Estimates from a network trained on simulations for real and hypothetical materials (not calculations):

Within ML-r2SCAN+rVV10, RhSi(100) [P213]/Al(111) [Fm-3m] (remark: this method failed a lab check) is found to have a work of separation W_sep of 2.41 J/m².
Within ML-r2SCAN meta-GGA, Sr2SbF (space group Cmcm) is found to have a hole effective mass m_h* of 0.47 m_0.
AlGaAs2(001) [P-4m2] [zincblende (100)] contacted by NbC(100) [Fm-3m] was studied in ML-r2SCAN+rVV10 with HSE06 band edges (remark: this method failed a lab check), where its Φ_Bn equals 1.08 eV.
amorphous Ta-doped Al2O3 (23 cation % Ta) was studied in ML-r2SCAN+rVV10 (remark: a learned potential made the glass), where its elastic modulus (E) equals 142 GPa.
Within ML-r2SCAN meta-GGA, the (010) surface plane of Ga3GeRu2W2 (space group Imm2) is found to have an E_vac − E_F of 4.58 eV.
Within ML-r2SCAN with HSE06 band edges, Si on Sb's site in ScPdSb (space group F-43m) (remark: further charges may be stable) is found to have a (+/0) charge transition level above the VBM of 0.01 eV.
Na4Y4S7O (space group P3221) was studied in ML-r2SCAN meta-GGA, where its formation energy per atom equals -2.21 eV/atom.
crystalline Zr on amorphous Al2O3 with 4.5 O/nm² between them was studied in ML-r2SCAN meta-GGA (remark: a learned potential made the glass), where its unrelaxed work of adhesion equals 2.85 J/m².
an amorphous SiO2/HfO2 gate stack with 75% Mo–25% Lu oxide dipole layer was studied in ML-r2SCAN meta-GGA (remark: a learned potential made the glass; this method failed a lab check; the HfO2 is largely crystalline), where its V_t shift equals -0.166 V.
Hf3Mo on amorphous Al2O3 was studied in ML-r2SCAN meta-GGA (remark: a learned potential made the glass; this method failed a lab check), where its effective metal work function equals 3.65 eV.
Within ML-HSE06 + spin-orbit coupling, the junction between Zn0.5625Cd0.4375Se and In0.5625Al0.4375As0.9375P0.0625 on a (001) InP substrate (remark: this method failed a lab check) is found to have a ΔE_c (In0.5625Al0.4375As0.9375P0.0625 relative to Zn0.5625Cd0.4375Se) of 0.21 eV.
Within ML-r2SCAN meta-GGA, In8Ta21P3N48 (space group P-1) (temperature: 300) is found to have a κ_L (avg., isotopically pure, 300 K, r2SCAN-BTE) of 5.0 W/(m K).
The (110) surface of Zr4C3N (space group Pm-3m) was studied in ML-r2SCAN meta-GGA, where its E_vac − E_F equals 3.17 eV.
Within ML-r2SCAN meta-GGA, the (130) surface plane of CoFeV2P2 (space group Pmc21) is found to have an E_vac − E_F of 4.36 eV.
Within ML-r2SCANh, Ta15Gd3Eu2N16O24 (space group P-4) is found to have a high-frequency relative permittivity of 6.11.
amorphous Ge9Te75S16 was studied in ML-r2SCAN+rVV10 (remark: a learned potential made the glass), where its elastic modulus (E) equals 18.8 GPa.